These calculated values have been blurred a little, so none is exact

| Formula | Symmetry | System | Functional | Remark | Result |
|---|---|---|---|---|---|
| monoclinic ZrO2 | P21/c | Cl on O's site next to Sr on Zr's site | approximate HSE06 | - | (4+/3+) level relative to the valence band maximum 0.67 eV |
| β-Ga2O3 | C2/m | Al on Ga's site next to Be on Ga's site | approximate HSE06 | - | binding energy (Al$_{\mathrm{Ga}}^{×}$ + Be$_{\mathrm{Ga}}$′ -> (Al$_{\mathrm{Ga}}$–Be$_{\mathrm{Ga}}$)′, positive = bound) 0.33 eV |
| alpha-quartz SiO$_{2}$ | P3$_{2}$21, #154 | Mg–Sn complex (Mg$_{\mathrm{Si}}$–Sn$_{\mathrm{Si}}$) | approximate HSE06 | - | binding energy (Mg$_{\mathrm{Si}}$′ + Sn$_{\mathrm{Si}}^{×}$ -> (Mg$_{\mathrm{Si}}$–Sn$_{\mathrm{Si}}$)′, positive = bound) -0.14 eV |
| ZrSiO4 | I41/amd | Ga migration by the interstitial mechanism, zircon-type, charge +1 | approximate HSE06 | - | migration energy (E$_{m}$) parallel to [0 0 1] 0.07 eV |
| SiC | F-43m | Pd migration by the interstitial mechanism, 3C, charge 0 | approximate HSE06 | - | E$_{m}$ (3D) 2.46 eV |
| hexagonal GaN | - | In–Mn complex (In$_{\mathrm{Ga}}$–Mn$_{\mathrm{Ga}}$) | approximate HSE06 | - | binding energy (In$_{\mathrm{Ga}}^{×}$ + Mn$_{\mathrm{Ga}}^{×}$ -> (In$_{\mathrm{Ga}}$–Mn$_{\mathrm{Ga}}$)$^{×}$, positive = bound) -0.6 eV |
| m-HfO$_{2}$ | - | Ba–Y complex (Ba$_{\mathrm{Hf}}$–Y$_{\mathrm{Hf}}$) | approximate HSE06 | the host may rearrange around Ba_Hf–Y_Hf(+2); Ba_Hf–Y_Hf(0) has rearranged away from the named sites; the host may rearrange around Ba_Hf–Y_Hf(0) | (2+/0) level relative to the valence band maximum 0.25 eV |
| diamond cubic Si | Fd$\bar{3}$m, #227 | C–Cr complex (C$_{\mathrm{Si}}$–Cr$_{\mathrm{i}}$) | approximate HSE06 | - | binding energy (neutral pair from neutral constituents, positive = bound) 0.41 eV |
| α-Al$_{2}$O$_{3}$ | - | vacancy–vacancy complex (v$_{\mathrm{Al}}$–v$_{\mathrm{O}}$) | approximate HSE06 | v_Al–v_O(+3) can rearrange into a lower defect; the host may rearrange around v_Al–v_O(+3); the host may rearrange around v_Al(+1); v_Al can rearrange into a lower defect | binding energy (v$_{\mathrm{Al}}^{•}$ + v$_{\mathrm{O}}^{••}$ -> (v$_{\mathrm{Al}}$–v$_{\mathrm{O}}$)$^{•••}$, positive = bound) 1.76 eV |
| wurtzite AlN | P63mc | Ca on Al's site next to Zr on Al's site | approximate HSE06 | - | (0/−) level's depth below the conduction band minimum -0.11 eV |
| cubic GaSb | - | Be–vacancy complex (Be$_{\mathrm{Ga}}$–v$_{\mathrm{Ga}}$) | approximate HSE06 | Be_Ga–v_Ga(-1) may not be converged | (−/2−) level relative to the valence band maximum 0.56 eV |
| ordered Hf$_{0.5}$Zr$_{0.5}$O$_{2}$ | Pc, #7 | Y–H complex (Y$_{\mathrm{Zr}}$–H$_{\mathrm{i}}$), ordered arrangement of the alloy atoms | approximate HSE06 | - | binding energy (neutral pair from neutral constituents, positive = bound) 5.31 eV |
| bixbyite In2O3 | Ia-3 | W on In's site next to interstitial O | approximate HSE06 | - | binding energy (Fermi level in the middle of the gap, positive = bound) 1.16 eV |
| zinc-blende GaAs | F$\bar{4}$3m, #216 | Zn–vacancy complex (Zn$_{\mathrm{Ga}}$–v$_{\mathrm{Ga}}$) | approximate HSE06 | Zn_Ga–v_Ga can rearrange into a lower defect | (2−/3−) level relative to the valence band maximum 1.07 eV |
| C | Fd$\bar{3}$m, #227 | Al–C complex (Al$_{\mathrm{C}}$–C$_{\mathrm{i}}$) | approximate HSE06 | - | binding energy (Al$_{\mathrm{C}}$′ + C$_{\mathrm{i}}^{•}$ -> (Al$_{\mathrm{C}}$–C$_{\mathrm{i}}$)$^{×}$, positive = bound) 2.21 eV |
| Cu2O | Pn-3m | Cl on O's site next to Mg on Cu's site | approximate HSE06 | Cl_O–Mg_Cu can rearrange into a lower defect | binding energy (Cl$_{\mathrm{O}}^{×}$ + Mg$_{\mathrm{Cu}}^{•}$ -> (Cl$_{\mathrm{O}}$–Mg$_{\mathrm{Cu}}$)$^{•}$, positive = bound) 0.43 eV |
| hafnon (HfSiO$_{4}$) | - | P–H complex (P$_{\mathrm{Si}}$–H$_{\mathrm{i}}$) | approximate HSE06 | - | binding energy (P$_{\mathrm{Si}}^{•}$ + H$_{\mathrm{i}}$′ -> (P$_{\mathrm{Si}}$–H$_{\mathrm{i}}$)$^{×}$, positive = bound) 0.66 eV |